ML estimates (not calculations).

MnSnSb2 [I-42d] by ML-HSE06 => optical permittivity ε_opt 13.0
MgCdSn2As4 [I-4] by ML-r2SCAN => optical permittivity ε_opt 11.8
SrY3HfN5 [R3m] by ML-HSE06 => optical permittivity ε_opt 7.43
In5As3Se3 [Pmm2] by ML-r2SCAN => electronic part of the relative permittivity at the r²SCAN level 9.1
C16H14N2O4Pb [C2/c] by ML-r²SCAN+rVV10 and HSE06 => optical permittivity ε_opt 3.11
Cd4TeSe2O [I-42m] by ML-r²SCAN and r²SCAN+rVV10 => optical permittivity ε_opt 7.21
Ba6Dy4AgTeClO15 [P21/m] by ML-HSE06 => optical permittivity ε_opt 3.78
ZrSn2Se6 [C2/c] by ML-r2SCAN => electronic part of the relative permittivity at the r²SCAN level 8.3
Li2CdSnSe4 [Pc] by ML-r2SCAN => electronic part of the relative permittivity at the r²SCAN level 5.32
potassium pentafluorobismuthate(III) (K2BiF5) [Pnma] by ML-HSE06 => optical permittivity ε_opt 2.32
Ba6Ac4Lu3Ni3O24 [P-1] by ML-HSE06 => optical permittivity ε_opt 5.33
Mg3Al2N4 [C2/c] by ML-HSE06 => optical permittivity ε_opt 4.38
CsMnHP3O10 [C2] by ML-r²SCAN+U => optical permittivity ε_opt 2.79
SrHf3NbNO7 [P31] by ML-r²SCANh => optical permittivity ε_opt 5.62
InAl(BO3)2 [R32] by ML-r2SCAN => optical permittivity ε_opt 3.27
Cu2HgSiS4 [Pmn21] by ML-r2SCAN => optical permittivity ε_opt 8.1
Ba2ZnSbN [P21/m] by ML-HSE06 => optical permittivity ε_opt 8.2
MgSnP14 [Pnma] by ML-r2SCAN => optical permittivity ε_opt 8.7
Rb2Ni2PdS4 [P212121] by ML-HSE06 => optical permittivity ε_opt 5.52
Mn(SPN)2 [Cc] by ML-r²SCAN+rVV10 and HSE06 => optical permittivity ε_opt 5.03
Rb2Se2O7 [P63/m] by ML-HSE06 => optical permittivity ε_opt 2.35
CsAsP2Se7 [C2] by ML-HSE06 => optical permittivity ε_opt 6.50
MgCu2Ag2Ge2Se3S4 [Cm] by ML-r2SCAN => optical permittivity ε_opt 8.6
SnGe2Se2O10 [P21/c] by ML-r2SCAN => electronic part of the relative permittivity at the r²SCAN level 3.66
NaCa(NH2)3 [P21/c] by ML-r2SCAN => optical permittivity ε_opt 2.69
LaGa3(BO3)4 [R32] by ML-HSE06 => optical permittivity ε_opt 3.25
MgBe3Te4 [P63mc] by ML-r2SCAN => optical permittivity ε_opt 6.39
Y4PoTe15O54 [P63/m] by ML-r2SCAN => optical permittivity ε_opt 3.84
Sr2GeTe4 [Ama2] by ML-r²SCAN and r²SCAN+rVV10 => optical permittivity ε_opt 7.13
Ba7Bi4Al4O7 [P-31c] by ML-r²SCAN and HSE06 => optical permittivity ε_opt 6.17
Ba2CuGe2O7 [P-421m] by ML-HSE06, on the structure from r²SCAN+U => optical permittivity ε_opt 3.08
RuSe2 [Im-3m] by ML-HSE06 => optical permittivity ε_opt 14.5